Estimates, from a fitted model

For each compound: ML-estimated energy of formation [eV atom⁻¹]; ML-estimated melting point [K]; ML-estimated Debye temperature Θ_D [kelvin]; ML-estimated Young's modulus [gigapascals]
In<sub>0.9</sub>Pd<sub>1.1</sub> is -0.62 1311 244 110
Al<sub>3</sub>Sb is -0.04 840 307 75
Nb7.15Ni5.85 is -0.22 1669 388 240
Sm2Co2W2O11 is -2.55 1711 389 150
HfGe<sub>3</sub> is -0.43 1388 356 180
SbF5 is -2.26 374 234 34
Cs2GdTi4GaO12 [C2/c] is -3.07 1609 422 140
Ca3Sb2Cl6F10 is -2.57 705 219 26
Re0.92W0.08 is -0.01 3218 392 440
Rb<sub>2</sub>Ni<sub>2</sub>Bi<sub>12</sub>O<sub>21</sub> is -1.29 1204 228 72
S<sub>2</sub>I<sub>2</sub>O<sub>3</sub>F<sub>4</sub> is -1.27 271 134 11
KP<sub>3</sub> [I4/mcm, No. 140] is -0.31 768 241 23
CsCd2AgBr4Cl2 is -1.26 698 131 21
CsRbNdF<sub>5</sub> is -3.64 1122 203 34
Ba<sub>2</sub>ZnSe<sub>5</sub> is -1.42 1254 197 49
TlBF<sub>6</sub> is -2.47 533 189 25